Neural-network predictions for real and hypothetical materials (not first-principles results).

According to ML-r2SCAN shifted to the HSE06 gap, CaMgS2 (R3m, no. 160) has a refractive index n (λ = 589 nm) of 2.25.
According to ML-r2SCAN shifted to the HSE06 gap, CaIn2F6 (C2/c, no. 15) has a refractive index n (λ = 589 nm) of 1.75.
At the ML-r2SCAN shifted to the HSE06 gap + spin-orbit coupling level, BaCaSe2 (I4_1/amd, no. 141) shows a refractive index n (λ = 589 nm) of 2.36.
According to ML-r2SCAN+U shifted to the HSE06 gap, MgAgSn2Ce3(AsO4)6 (P1, no. 1) has a refractive index n (λ = 589 nm) of 1.83.
At the ML-r2SCAN+U shifted to the HSE06 gap level, Sr2CuMo2F14 (C2/c, no. 15) shows a refractive index n (λ = 589 nm) of 1.60.
At the ML-r2SCAN+rVV10 shifted to the HSE06 gap level, Rb2CaCl4 (I4/mmm) shows a refractive index n (λ = 589 nm) of 1.60.
According to ML-r2SCAN shifted to the HSE06 gap, Ba3Mg3Cu2Si2Ge2O16 (P-3m1, no. 164) has a refractive index n (λ = 589 nm) of 1.78.
At the ML-r2SCAN+rVV10 shifted to the HSE06 gap level, NaRb3I4 (Cmmm, no. 65) shows a refractive index n (λ = 589 nm) of 1.76.
According to ML-r2SCAN+U shifted to the HSE06 gap, Li2BaP4O12 (Pnma) has a refractive index n (λ = 589 nm) of 1.59.
According to ML-r2SCAN shifted to the HSE06 gap, CeAlCl6 (R-3m, no. 166) has a refractive index n (λ = 589 nm) of 1.65.
At the ML-r2SCAN shifted to the HSE06 gap level, Ba3NpZr2O9 (P-3m1) shows a refractive index n (λ = 589 nm) of 2.04.
According to an ML model of an independent-particle absorption spectrum (r2SCAN+rVV10, shifted to HSE06's gap), CuMg2InTe4 (I-42m, no. 121) has a refractive index n (λ = 589 nm) of 3.06.
At the ML-r2SCAN shifted to the HSE06 gap level, Ag2ZrF6 (P2_1/c, no. 14) shows a refractive index n (λ = 589 nm) of 1.59.
At the ML-r2SCAN+rVV10 shifted to the HSE06 gap level, Cs2PdBrCl5 (I4mm, no. 107) shows a refractive index n (λ = 589 nm) of 2.30.
At the ML-r2SCAN+rVV10 shifted to the HSE06 gap level, C10K12BrNbO3S (P-1, no. 2) shows a refractive index n (λ = 589 nm) of 1.91.
According to ML-r2SCAN shifted to the HSE06 gap, SiGe2Bi4O12 (Fd-3m, no. 227) has a refractive index n (λ = 589 nm) of 2.34.
According to ML-r2SCAN shifted to the HSE06 gap, MgSc2SnO6 (Pm) has a refractive index n (λ = 589 nm) of 1.95.
At the ML-r2SCAN+rVV10 shifted to the HSE06 gap level, KRbNa2Cl2F2 (C2/c, no. 15) shows a refractive index n (λ = 589 nm) of 1.51.
According to ML-r2SCAN shifted to the HSE06 gap, CdMnO3 (P2_1/c, no. 14) has a refractive index n (λ = 589 nm) of 2.63.
According to ML-r2SCAN shifted to the HSE06 gap, sodium dichromate(VI) (P-1, no. 2) has a refractive index n (λ = 589 nm) of 2.06.
At the ML-r2SCAN shifted to the HSE06 gap level, C10H18N4O6 (P-1) shows a refractive index n (λ = 589 nm) of 1.66.
At the ML-r2SCAN+U shifted to the HSE06 gap level, FeNb3(PO4)6 (R3, no. 146) shows a refractive index n (λ = 589 nm) of 1.83.
At the ML-r2SCAN shifted to the HSE06 gap + spin-orbit coupling level, Cs5Se2Br (I4/mcm, no. 140) shows a refractive index n (λ = 589 nm) of 2.01.
According to ML-r2SCAN+rVV10 shifted to the HSE06 gap, LaInWO7 (Pna2_1, no. 33) has a refractive index n (λ = 589 nm) of 2.11.
At the ML-r2SCAN shifted to the HSE06 gap level, K2PbOF4 (Pbam) shows a refractive index n (λ = 589 nm) of 1.61.
At the ML-r2SCAN+rVV10 shifted to the HSE06 gap level, BaAl2Se4 (I422, no. 97) shows a refractive index n (λ = 589 nm) of 2.29.
According to ML-r2SCAN+U shifted to the HSE06 gap, NiSc2SnO6 (R3, no. 146) has a refractive index n (λ = 589 nm) of 2.05.
According to ML-r2SCAN+U+rVV10 shifted to the HSE06 gap, Mn3FeI8 (R-3m) has a refractive index n (λ = 589 nm) of 2.38.
At the ML-r2SCAN+U shifted to the HSE06 gap level, La2CoSnO6 (R-3, no. 148) shows a refractive index n (λ = 589 nm) of 2.11.
At the ML-r2SCAN+rVV10 shifted to the HSE06 gap level, Ni2WTe4 (P-42m, no. 111) shows a refractive index n (λ = 589 nm) of 4.13.
According to ML-r2SCAN+rVV10 shifted to the HSE06 gap, Rb6Ba4La3TiSe15 (P222_1, no. 17) has a refractive index n (λ = 589 nm) of 2.42.
At the ML-r2SCAN+rVV10 shifted to the HSE06 gap level, Pb12H44Cl12In2N6O4 (P-1, no. 2) shows a refractive index n (λ = 589 nm) of 2.02.